Provenance: each value below was estimated by a machine-learned model emulating the named method, and none was calculated or measured. Some random noise has been added.

With surrogate DFT (r2SCAN), the relaxed separation work for Cd (0001) deposited over Mn impurities at 2.5e14 cm⁻² on CoSi (110) (FeSi structure) (remark: not checked against measurements) is 1.36 J m-2.
Here the interstitial trapping energy (energy before capture minus energy after, neutral charge states throughout) for one W atom in an interstitial position held at the Mg4V cluster in diamond-cubic germanium is given by surrogate hybrid DFT (HSE06) as 2.6 eV.
Going by surrogate hybrid DFT (HSE06), the binding energy (positive if they attract) (between neutral defects) for the complex formed by an interstitial sulfur atom and a vacancy on the titanium sublattice (S_i–V_Ti) in tetragonal TiSrO3 (I4/mcm, tetragonal) should be about 6.5 eV.
In surrogate DFT (r2SCAN), the minimum segregation energy (interface minus semiconductor interior, at the most favourable site) associated with the Sc_i defect at the buried interface of Cu (fcc)-covered Si (111) (remark: an idealized interface) is about -0.4 eV.
In the case of interstitial Hf next to interstitial Nb in α-Al2O3 (R-3c), the pairing energy (positive = bound) for neutral defects from surrogate hybrid DFT (HSE06) is 1.50 eV.
[surrogate r2SCAN+rVV10] The relaxed adhesion energy (work per area to split the interface, minimized over which surface keeps the impurity) for La (111)/B-terminated ZrB₂ (0001) (aluminium diboride structure) with an amount of S equivalent to 0.43 ML between film and substrate (remark: this method has passed no lab check, and failed one on pairs that react) is 4.47 J m-2.
System: a single Mn interstitial trapped by the dopant-decorated vacancy MgV in diamond-cubic germanium (Fd-3m, cubic); functional: surrogate hybrid DFT (HSE06); incremental binding energy (separate cluster and interstitial minus the combined complex, all neutral): 2.7 eV.
Estimated binding energy (positive if they attract) (between neutral defects) for a Te_O-V_O pair in corundum (Al2O3) (surrogate hybrid DFT (HSE06)): 1.95 eV.
The segregation energy (energy change on moving the dopant from inside the semiconductor to its most stable interface site) obtained with surrogate DFT (r2SCAN) for the Ni_i defect at the interface of Cu on Si (111) (remark: an idealized interface) is about -1.21 eV.
The predicted binding energy for neutral defects (positive if bound) for O on Ge's site next to interstitial Mo in diamond-cubic Ge (Fd-3m), using surrogate hybrid DFT (HSE06), is 2.7 eV.
Result for Li (110) deposited over Mg at a coverage of 0.82 ML on Si₃N₄ (0001) (α-silicon nitride structure) (remark: not checked against measurements), surrogate DFT (r2SCAN) level, relaxed separation work (lower of the values for leaving the impurity on the film or on the substrate): about 1.0 J m-2.
